Machine-learning estimates, not calculations

Ir$_{3}$Ge$_{7}$(110) (Im$\bar{3}$m) covered by PdGa(110) (P2$_{1}$3) / estimated r2SCAN+rVV10 / interfacial work of separation: 2.5 J m⁻²
GaSb(110) (F$\bar{4}$3m) covered by KAs(001) (P2$_{1}$2$_{1}$2$_{1}$) / estimated r2SCAN+rVV10 / interfacial work of separation: 0.4 J m⁻²
AgAlO$_{2}$(10$\bar{1}$0) (P6$_{3}$/mmc) covered by MoO$_{2}$(100) (P4$_{2}$/mnm) / estimated r2SCAN+rVV10 (remark: this method failed a lab check: work of separation) / interfacial work of separation: 0.5 J m⁻²
BaH$_{2}$(001) (Pnma) covered by AuSn$_{4}$(010) (Ccce) / estimated r2SCAN+rVV10 (remark: this method failed a lab check: work of separation) / interfacial work of separation: 0.8 J m⁻²